Surrogate-model predictions

P6₃/mmc Mg(101̄1)/I4₁22 CdAs₂(110) junction
functional: ML-predicted r2SCAN+rVV10
remark: this method failed a lab check: work of separation
work of separation: 1.08 J/m²

Cmce CoGe₂(110)/P4/mmm TiAlN₂(001) [rock salt (100)] junction
functional: ML-predicted r2SCAN+rVV10
work of separation: 2.81 J/m²

P63mc CdSe(10-10) on F-43m CdS(111)A
functional: ML-predicted r2SCAN+rVV10
work of separation: 0.67 J/m²

Cmcm CaTi2O4(001) on Fd-3m HfW2(111)
functional: ML-predicted r2SCAN+rVV10
work of separation: 2.95 J/m²

P6/mmm ScB₂(112̄0)/Pbca ZnAs(001) junction
functional: ML-predicted r2SCAN+rVV10
remark: this method failed a lab check: work of separation
work of separation: 2.39 J/m²

Pm3̄m TiRe(111)/Pm3̄m LaAlO₃(110) junction
functional: ML-predicted r2SCAN+rVV10
remark: this method failed a lab check: work of separation
work of separation: 2.19 J/m²

Cmcm HfTe₅(010)/R3̄m KDyS₂(0001) junction
functional: ML-predicted r2SCAN+rVV10
remark: this method failed a lab check: work of separation
work of separation: 0.38 J/m²

Pm3̄m LaMg(100)/Fm3̄m Cs₂TeBr₆(100) junction
functional: ML-predicted r2SCAN+rVV10
remark: this method failed a lab check: work of separation
work of separation: 1.43 J/m²